Machine-learning estimates, not calculations

When Pm-3m SrTl(110) on P4/mmm CoPt(001) is calculated with estimated r²SCAN+rVV10, the work per unit area to separate the interface into two free surfaces is 2.59 J/m².

When P63/mmc Mg(0001) on I4/mmm ZrH2(101) is calculated with estimated r²SCAN+rVV10, the work per unit area to separate the interface into two free surfaces is 1.61 J/m².

We ran estimated r²SCAN+rVV10 on a PbO (100) (Pbcm)/Al2O3 (100) (C2/m) junction and found that its work per unit area to separate the interface into two free surfaces is 0.4 J/m².

When a BaCl2 (001) (Pnma)/GeSe (100) (Pnma) junction is calculated with estimated r²SCAN+rVV10, the work per unit area to separate the interface into two free surfaces is 0.33 J/m².

We ran estimated r²SCAN+rVV10 on a Pd4Se (110) (P-42_1c)/Au (100) (Fm-3m) junction and found that its work per unit area to separate the interface into two free surfaces is 3.07 J/m².

When a La2O3 (110) (Ia-3)/BaSrTi2O6 (100) (I4mm) [perovskite (110)] junction is calculated with estimated r²SCAN+rVV10, the work per unit area to separate the interface into two free surfaces is 1.42 J/m².

We ran estimated r²SCAN+rVV10 on an Al (100) (Fm-3m)/Nb4AlC3 (0001) (P6_3/mmc) junction and found that its work per unit area to separate the interface into two free surfaces is 4.06 J/m².

We ran estimated r²SCAN+rVV10 on a Hf3Te2 (001) (I4/mmm)/SrGeO3 (11-1) (C2/c) junction (remark: this method failed a lab check: work of separation) and found that its work per unit area to separate the interface into two free surfaces is 0.41 J/m².

When an Ir (110) (Fm-3m)/P (010) (Cmce) junction is calculated with estimated r²SCAN+rVV10 (remark: this method failed a lab check: work of separation), the work per unit area to separate the interface into two free surfaces is 3.75 J/m².

We ran estimated r²SCAN+rVV10 on a Ru (0001) (P6_3/mmc)/BaO (100) (Fm-3m) junction (remark: this method failed a lab check: work of separation) and found that its work per unit area to separate the interface into two free surfaces is 0.88 J/m².

When P42/mnm TaO2(100) on I4/mcm W5Si3(100) is calculated with estimated r²SCAN+rVV10, the work per unit area to separate the interface into two free surfaces is 1.56 J/m².

When Pnma PdGe(111) on Pmn21 WTe2(001) is calculated with estimated r²SCAN+rVV10, the work per unit area to separate the interface into two free surfaces is 1.1 J/m².

We ran estimated r²SCAN+rVV10 on a Nb5Te4 (100) (I4/m)/Pt (100) (Fm-3m) junction and found that its work per unit area to separate the interface into two free surfaces is 2.43 J/m².

When a LiRhO2 (0001) (R-3m)/Lu2WO6 (001) (P2/c) junction is calculated with estimated r²SCAN+rVV10, the work per unit area to separate the interface into two free surfaces is 1.68 J/m².

When a RhSi (100) (P2_13)/PrN (100) (Fm-3m) junction is calculated with estimated r²SCAN+rVV10 (remark: this method failed a lab check: work of separation), the work per unit area to separate the interface into two free surfaces is 1.74 J/m².

We ran estimated r²SCAN+rVV10 on C2/m Ta2Te3(20-1) on P4/mbm Nb3B2(111) and found that its work per unit area to separate the interface into two free surfaces is 1.59 J/m².

When an Yb (100) (Fm-3m)/Mo (100) (Im-3m) junction is calculated with estimated r²SCAN+rVV10, the work per unit area to separate the interface into two free surfaces is 2.38 J/m².

We ran estimated r²SCAN+rVV10 on a Ni3P (110) (I-4)/GdSb (100) (Fm-3m) junction and found that its work per unit area to separate the interface into two free surfaces is 1.92 J/m².

We ran estimated r²SCAN+rVV10 on an Ir4Si5 (100) (P2_1/m)/Mo2C (101) (Pbcn) junction and found that its work per unit area to separate the interface into two free surfaces is 4 J/m².

We ran estimated r²SCAN+rVV10 on a SrHg (111) (Pm-3m)/Al (100) (Fm-3m) junction and found that its work per unit area to separate the interface into two free surfaces is 1.58 J/m².

When a LaRh (111) (Cmcm)/NbO (100) (Pm-3m) junction is calculated with estimated r²SCAN+rVV10, the work per unit area to separate the interface into two free surfaces is 2.74 J/m².

We ran estimated r²SCAN+rVV10 on R32 Ni3S2(01-12) on P63/m Nb3S4(11-20) and found that its work per unit area to separate the interface into two free surfaces is 1.35 J/m².

When a W2C (111) (Pbcn)/Sr2TiO4 (001) (I4/mmm) junction is calculated with estimated r²SCAN+rVV10 (remark: this method failed a lab check: work of separation), the work per unit area to separate the interface into two free surfaces is 1.48 J/m².

We ran estimated r²SCAN+rVV10 on R-3m As(0001) on F-43m ErAuSn(110) (remark: this method failed a lab check: work of separation) and found that its work per unit area to separate the interface into two free surfaces is 1.25 J/m².

When a Hf3AlN (001) (Cmcm)/Nb5Si3 (101) (I4/mcm) junction is calculated with estimated r²SCAN+rVV10, the work per unit area to separate the interface into two free surfaces is 4.04 J/m².

We ran estimated r²SCAN+rVV10 on a PaN (100) (Fm-3m)/Pt2Ge (10-11) (P-62m) junction and found that its work per unit area to separate the interface into two free surfaces is 3.51 J/m².

We ran estimated r²SCAN+rVV10 on an IrAs3 (110) (Im-3)/AlSb (110) (F-43m) junction and found that its work per unit area to separate the interface into two free surfaces is 1.73 J/m².

When a LaPt2 (110) (Fd-3m)/Rh2P (110) (Fm-3m) junction is calculated with estimated r²SCAN+rVV10, the work per unit area to separate the interface into two free surfaces is 2.96 J/m².

When P42/mnm RuO2(110) on Fm-3m NbN(100) is calculated with estimated r²SCAN+rVV10, the work per unit area to separate the interface into two free surfaces is 2.52 J/m².

When a LaSb (100) (Fm-3m)/In (110) (I4/mmm) junction is calculated with estimated r²SCAN+rVV10, the work per unit area to separate the interface into two free surfaces is 0.91 J/m².

We ran estimated r²SCAN+rVV10 on a PtCoO2 (01-12) (R-3m)/BaMgF4 (010) (Cmc2_1) junction (remark: this method failed a lab check: work of separation) and found that its work per unit area to separate the interface into two free surfaces is 0.68 J/m².

We ran estimated r²SCAN+rVV10 on a TiTe2 (0001) (P-3m1)/AlNbO4 (20-1) (C2/m) junction (remark: this method failed a lab check: work of separation) and found that its work per unit area to separate the interface into two free surfaces is 0.22 J/m².